Properties predicted by machine learning for known or invented materials (not first-principles results):

Q: What does ML-r²SCAN+rVV10 give for MgAl2O4(100) (Fd-3m) grown on Cu2ZnSnS4(100) (I-4) (remark: this method failed a lab check)?
A: The work of separation is 1.7 J/m2.